crystal & space group & system & theory & remark & result \\
\hline
Al$_{8}$Y$_{2}$SrC$_{8}$ & P2/m & - & ML-r2SCAN & - & directionally averaged lattice thermal conductivity κ$_{l}$ at 300 K for a monoisotopic composition (Peierls–Boltzmann equation, r2SCAN) 9.6 W m-1 K-1 \\
SnCdAg$_{2}$SeS$_{3}$ & Cm & Cd-site Sm (Sm$_{\mathrm{Cd}}$) & ML-r2SCAN+rVV10 with HSE06 band edges & further charges may be stable; 4f levels left out & (+1/0) defect level above the top of the valence band 1.11 eV \\
Bi$_{3}$La$_{8}$Te$_{4}$Se & R$\bar{3}$m & - & ML-r2SCAN+rVV10 & - & bulk elastic modulus 58 GPa \\
Cd$_{3}$Te$_{2}$Se & Cc & Cd-site Li (Li$_{\mathrm{Cd}}$) & ML-HSE06 & further charges may be stable & (0/−1) defect level above the top of the valence band 0.03 eV \\
Ru$_{10}$Nb$_{11}$O$_{33}$ & Pbam & - & ML-HSE06 & - & estimated E$_{gap}$ 0.04 eV \\
Be$_{3}$MgNF$_{7}$ & P2$_{1}$2$_{1}$2$_{1}$ & - & ML-r2SCAN+rVV10 and HSE06 & - & high-frequency relative permittivity 1.87 \\
Ir$_{3}$Si (001) [I4/mcm]/In$_{4}$Te$_{3}$ (010) [Pnnm] contact & - & - & ML-r2SCAN+rVV10 with HSE06 band edges & this method failed a lab check & barrier height Φ$_{Bn}$ 0.16 eV \\
elemental tantalum & Im$\bar{3}$m & dilute Sb solute & ML-r2SCAN & - & heat of solution ΔH$_{sol}$ from the pure element -0.46 eV \\
Mn$_{9}$Zr$_{2}$Sc & Pmna & - & ML-r2SCAN & - & modulus of elasticity in shear 67 GPa \\
Ir(111) on AlN(10−10) (wurtzite structure) & - & - & ML-r2SCAN+rVV10 with HSE06 band edges & - & barrier height Φ$_{Bn}$ 3.46 eV \\
Ir(001) on YOF(0001) (rhombohedral oxyfluoride structure) & - & - & ML-r2SCAN+rVV10 with HSE06 band edges & - & barrier height Φ$_{Bn}$ 4.03 eV \\
Y2O3 & Pbcn & Er on Y's site & ML-r2SCAN with HSE06 band edges & further charges may be stable; 4f levels left out & (+1/0) defect level above the top of the valence band 0.58 eV \\